Within ML-r2SCAN, AsCuSeSi (space group R3m, rhombohedral) is found to have a mean linear CTE at 300 K of 8 10⁻⁶/K.
Within ML-r²SCAN+rVV10, ML PdSe2 in contact with Co(0001) is found to have an unrelaxed work of adhesion of 3.0 J/m2.
Al5HN5NaO (space group C2/m, monoclinic) was studied in ML-r2SCAN, where its shear modulus of elasticity equals 67 GPa.
Within ML-r2SCAN, Ag4Mo5O17 (space group P-1, triclinic) is found to have a clamped-ion permittivity ε_∞ computed with the r2SCAN functional of 5.3.
Within ML-r²SCAN+D4, C2HgS6Sr2 (space group P2_13, cubic) is found to have a formation energy from the elements of -0.8 eV atom⁻¹.
Co3Mg on amorphous SiO2 was studied in ML-r2SCAN (remark: a learned potential made the glass), where its unrelaxed W_sep equals 1.3 J/m2.
Within ML-r²SCAN+D3, amorphous Te65S18As13Ta4 (remark: a learned potential made the glass) is found to have an energy of formation (E_form) of 0.0 eV atom⁻¹.
BiCl6CuK (space group Pban, orthorhombic) was studied in ML-r²SCAN+rVV10, where its effective mass of electrons equals 19 m_e.
Fe2Ir3Pd5RhSb (space group P31m, trigonal) was studied in ML-r2SCAN, where its bulk modulus equals 216 GPa.
Within ML-r2SCAN, LaLiO6TaY (space group Pc, monoclinic) is found to have a bulk modulus of 125 GPa.
Within ML-r2SCAN, amorphous Nb2O5-B2O3 (molar ratio 94:6) (remark: a learned potential made the glass) is found to have a static relative permittivity ε_r of 23.
The (111) surface of Ti2Ir3Ni (space group P4/mmm) was studied in ML-r2SCAN, where its E_vac − E_F equals 4.5 eV.